Estimated by a model fitted to DFT

P213 PtAl(100) on P63/mmc AuSn(10-11)
functional: ML-estimated r2SCAN+rVV10
work of separation (WoS): 1.86 J/m²